Estimated by a model fitted to DFT

crystal; method; remark; ideal work of separation [J/m^2]
HfW2 (111) (Fd-3m) covered by NbIr3 (100) (Pm-3m); ML-r²SCAN+rVV10; -; 6.55
CuGaSe2 (101) (I-42d) covered by ScPt3 (110) (Pm-3m); ML-r²SCAN+rVV10; this method failed a lab check: work of separation; 2.08
CaSO4 (001) (Cmcm) covered by Ti3AlC2 (0001) (P6_3/mmc); ML-r²SCAN+rVV10; this method failed a lab check: work of separation; 0.92
SrY2O4 (100) (Pnma) covered by FePt (001) (P4/mmm); ML-r²SCAN+rVV10; this method failed a lab check: work of separation; 0.71
MgSiN2 (010) (Pna2_1) covered by Sb (01-15) (R-3m); ML-r²SCAN+rVV10; this method failed a lab check: work of separation; 0.47
PtIn2 (111) (Fm-3m) covered by Cr5B3 (001) (I4/mcm); ML-r²SCAN+rVV10; -; 3.07
Tc (0001) (P6_3/mmc) covered by TaB2 (10-11) (P6/mmm); ML-r²SCAN+rVV10; -; 4.07
Ba2PdF6 (100) (Cmce) covered by MgO (100) (Fm-3m); ML-r²SCAN+rVV10; -; 0.91
Ag2F (10-10) (P-3m1) covered by RuO2 (100) (P4_2/mnm); ML-r²SCAN+rVV10; -; 1.25
Cd (10-11) (P6_3/mmc) covered by ZrTe (11-20) (P-6m2); ML-r²SCAN+rVV10; -; 1.34
Im-3m Ta(111) on I4/mcm Ni2B(110); ML-r²SCAN+rVV10; -; 5
Ge (100) (Fd-3m) covered by HfPdSn (100) (F-43m); ML-r²SCAN+rVV10; -; 2.13
SrF2 (111) (Fm-3m) covered by LiC (011) (Immm); ML-r²SCAN+rVV10; -; 0.46
NiGe (011) (Pnma) covered by TaSb2 (001) (C2/m); ML-r²SCAN+rVV10; -; 2.66
P21212 As2SO6(001) on I4122 CdAs2(110); ML-r²SCAN+rVV10; -; 0.59
Pm-3m FeRh(100) on I4/mcm TlInSe2(211); ML-r²SCAN+rVV10; this method failed a lab check: work of separation; 2.33